Ni2Se3Sn (space group Imm2, #44) was studied in ML-r2SCAN meta-GGA, where its shear elastic modulus equals 22 GPa.

Within ML-r2SCAN with HSE06 band edges, O on N's site in Sr2NbN3 (space group C2/c) (in the growth that favours it most) (remark: further charges may be stable) is found to have a formation energy ΔE_f with the Fermi level at the center of the bandgap of -0.1 eV.

SiLaAlOxNy glass (Si:La:Al = 76:18:6, O:N = 74:26) was studied in ML-r2SCAN with HSE06's shift (remark: a learned potential made the glass; this method failed a lab check), where its estimated optical band gap E_g from the Tauc plot equals 5.3 eV.

Nb on Th's site in BaTh(PO4)2 (space group C2/m) was studied in ML-r2SCAN with HSE06 band edges (remark: further charges may be stable), where its transition level ε(+1/0) measured from the VBM equals 3.4 eV.

Within ML-r2SCAN+rVV10, amorphous Sn64Si28In8 oxide (remark: a learned potential made the glass) is found to have an energy of formation from the elements of -2.0 eV atom⁻¹.

An Al antisite on the In site in Al2As3In (space group Cmc21, #36) was studied in ML-r2SCAN with HSE06 band edges (remark: further charges may be stable), where its transition level ε(+1/0) measured from the VBM equals 0.0 eV.

Within ML-r2SCAN+rVV10, Cd6ClFS7Zn (space group Pm, #6) is found to have a compression modulus of 47 GPa.

LaAlOxNy glass (La:Al = 55:45, O:N = 79:21) was studied in ML-r2SCAN meta-GGA (remark: a learned potential made the glass), where its ε(0) equals 20.

Within ML-r2SCAN+rVV10, Nb0.57B0.43O2.07 glass (remark: a learned potential made the glass) is found to have an energy of formation from the elements of -2.7 eV atom⁻¹.

Within ML-r2SCAN meta-GGA, Au2Bi2Cs3K(011) surface (space group Pm, #6) is found to have a surface formation energy of 0.2 J/m2.

Within ML-HSE06 hybrid DFT, Cs4Cu3F10 (space group C2, #5) is found to have a high-frequency dielectric constant of 2.3.

Within ML-r2SCAN+rVV10, the cubic C(110)/K2PdCl4(001) interface (remark: this method failed a lab check) is found to have a W_sep of 0.2 J/m2.

Within ML-r2SCAN+rVV10, the trigonal boria-type B2O3(01−11)/W(110) interface (remark: this method failed a lab check) is found to have a W_sep of 0.7 J/m2.

Within ML-r2SCAN+D3, Ge17Se74Te9 glass (remark: a learned potential made the glass) is found to have a form. energy of 0.0 eV atom⁻¹.

Within ML-r2SCAN meta-GGA, a neutral As monovacancy in As2Ba2O2Ru3 (space group I4/mmm, #139) (at the As-rich extreme) is found to have a ΔE_f of 4.3 eV.

Within ML-r2SCAN meta-GGA, AtH2Na3 (space group C2221, #20) is found to have a compression modulus of 18 GPa.